Machine-learning estimates, not calculations

According to ML-estimated HSE, fluorine at an interstitial site neighboring nickel at an interstitial site (F<sub>i</sub>–Ni<sub>i</sub>) in monoclinic hafnium oxide has a binding energy E<sub>b</sub> (F<sub>i</sub>′ + Ni<sub>i</sub><sup>•</sup> ⇌ (F<sub>i</sub>–Ni<sub>i</sub>)<sup>×</sup>, isolated defects minus complex) of 0.59 eV.

At the estimated HSE level, an iron dopant on a boron site neighboring a hafnium dopant on a boron site (Fe<sub>B</sub>–Hf<sub>B</sub>) in c-boron arsenide shows a binding energy E<sub>b</sub> (Fe<sub>B</sub><sup>•</sup> + Hf<sub>B</sub><sup>•</sup> ⇌ (Fe<sub>B</sub>–Hf<sub>B</sub>)<sup>••</sup>, isolated defects minus complex) of -0.1 eV.

At the estimated HSE level, germanium interstitial migration in zinc-blende ZnS (charge state +2) shows a migration barrier of 0.94 eV.

At the ML-estimated HSE level, Re on W's site next to a vacancy of W in 2H-WS2 [P63/mmc] (remark: shallow levels aren't counted) shows a (2−/3−) thermodynamic transition level above the valence band edge of 1.5 eV.

At the ML-estimated r²SCAN level, diffusion of oxygen-site sulfur via oxygen vacancies in rutile germanium dioxide (charge state +2) shows a migration barrier of 2.72 eV.

According to ML-HSE, B on Be's site next to Y on Be's site in wurtzite BeO [P63mc] has a binding energy E<sub>b</sub> (B<sub>Be</sub>′′′ + Y<sub>Be</sub>′ ⇌ (B<sub>Be</sub>–Y<sub>Be</sub>)′′′′, isolated defects minus complex) of 2.43 eV.

At the ML-predicted HSE level, Li on B's site next to Si on N's site in BN [F-43m] (remark: shallow levels aren't counted) shows a (0/−) thermodynamic transition level above the valence band edge of 2.58 eV.

According to ML-estimated HSE, a carbon dopant on an oxygen site neighboring an iron dopant on a tin site (C<sub>O</sub>–Fe<sub>Sn</sub>) in cassiterite (tin dioxide) (remark: shallow levels aren't counted) has a (2+/0) thermodynamic transition level above the valence band edge of 2.74 eV.

At the ML-estimated HSE level, a beryllium dopant on a gallium site neighboring a phosphorus dopant on a gallium site (Be<sub>Ga</sub>–P<sub>Ga</sub>) in zinc-blende gallium arsenide [F-43m, no. 216] shows a binding energy E<sub>b</sub> (Be<sub>Ga</sub>′ + P<sub>Ga</sub><sup>×</sup> ⇌ (Be<sub>Ga</sub>–P<sub>Ga</sub>)′, isolated defects minus complex) of 0.1 eV.

According to ML-estimated HSE, interstitial H next to interstitial Ni in C [Fd-3m] has a binding energy E<sub>b</sub> (H<sub>i</sub>′ + Ni<sub>i</sub><sup>×</sup> ⇌ (H<sub>i</sub>–Ni<sub>i</sub>)′, isolated defects minus complex) of 1.31 eV.

According to surrogate HSE, a lithium dopant on an aluminum site neighboring a nitrogen self-interstitial (Li<sub>Al</sub>–N<sub>i</sub>) in 2H-aluminum nitride (remark: shallow levels aren't counted) has a (−/2−) thermodynamic transition level below the conduction band edge of 1.83 eV.

According to ML-estimated HSE, Pt on C's site next to S on C's site in 3C-SiC [F-43m] (remark: shallow levels aren't counted) has a (2+/+) thermodynamic transition level above the valence band edge of 1.12 eV.

According to ML-estimated HSE, Si on Zn's site next to interstitial Cr in InGaZnO4 [P2/m] (an ordered alloy) has a binding energy E<sub>b</sub> (Si<sub>Zn</sub><sup>••</sup> + Cr<sub>i</sub><sup>•</sup> ⇌ (Si<sub>Zn</sub>–Cr<sub>i</sub>)<sup>•••</sup>, isolated defects minus complex) of -0.59 eV.

According to estimated HSE, a substitutional sulfur atom neighboring manganese at an interstitial site (S<sub>Ge</sub>–Mn<sub>i</sub>) in diamond-cubic germanium [Fd-3m, no. 227] has a binding energy E<sub>b</sub> (Fermi energy at mid-gap, isolated defects minus complex) of 1.36 eV.

According to estimated r²SCAN, hafnium interstitial migration in ordered zinc-blende In<sub>0.5</sub>Ga<sub>0.5</sub>As (charge state +1) has a migration barrier of 1.25 eV.

According to ML-HSE, a silicon dopant on an oxygen site neighboring cobalt at an interstitial site (Si<sub>O</sub>–Co<sub>i</sub>) in theta-alumina (remark: shallow levels aren't counted) has a (0/−) thermodynamic transition level above the valence band edge of 4.55 eV.

At the estimated r²SCAN level, germanium interstitial migration in zinc-blende ZnSe (charge state 0) shows a migration barrier of 0.59 eV.

At the ML-estimated HSE level, an indium dopant on an aluminum site neighboring sodium at an interstitial site (In<sub>Al</sub>–Na<sub>i</sub>) in rhombohedral lanthanum aluminate shows a binding energy E<sub>b</sub> (Fermi energy at the conduction band edge, isolated defects minus complex) of 0.08 eV.

At the estimated HSE level, O on P's site next to interstitial Mn in zinc-blende GaP [F-43m] (remark: shallow levels aren't counted) shows a (+/0) thermodynamic transition level above the valence band edge of 0.99 eV.

According to ML-estimated HSE, Mo on In's site next to W on In's site in bixbyite In2O3 [Ia-3] has a binding energy E<sub>b</sub> (Fermi energy at mid-gap, isolated defects minus complex) of -2.19 eV.

At the ML-predicted HSE level, Al on Si's site next to Ca on Si's site in diamond cubic Si [Fd-3m] (remark: shallow levels aren't counted) shows a (0/−) thermodynamic transition level above the valence band edge of 0.55 eV.

According to surrogate HSE, Be on Si's site next to Mg on Si's site in beta-Si3N4 [P63/m] has a binding energy E<sub>b</sub> (Be<sub>Si</sub><sup>×</sup> + Mg<sub>Si</sub><sup>×</sup> ⇌ (Be<sub>Si</sub>–Mg<sub>Si</sub>)<sup>×</sup>, isolated defects minus complex) of 1.29 eV.

According to estimated HSE, a pair made of a potassium-for-titanium substitution and a vacant strontium site in tetragonal TiSrO3 [I4/mcm] has a binding energy E<sub>b</sub> (K<sub>Ti</sub><sup>•</sup> + V<sub>Sr</sub>′′ ⇌ (K<sub>Ti</sub>–V<sub>Sr</sub>)′, isolated defects minus complex) of 1.28 eV.

According to surrogate r²SCAN, arsenic interstitial migration in bixbyite yttrium oxide (charge state +1) has a migration barrier of 1.15 eV.